Predictions of a model fitted to DFT for materials that may not exist:

- AgInSe₂ (silver indium selenide) (I-42d), Agᵢ diffusion, ion charge: 1, path: the easiest: ML-r2SCAN on a learned potential's paths migration barrier 0.1 eV
- Ti₄PbC₃ (P6₃/mmc), vacancy-mediated carbon self-diffusion, path: the easiest: ML-r2SCAN on a learned potential's paths migration barrier 3.6 eV